Surrogate-model predictions

{"compound": "aluminum nitride (AlN)", "system": "(Hf_{Al} + Cl_{i}) complex", "method": "ML-estimated HSE06 hybrid DFT", "remark": "shallow levels aren't counted", "E(−1/0) - E_VBM [eV]": 5.21}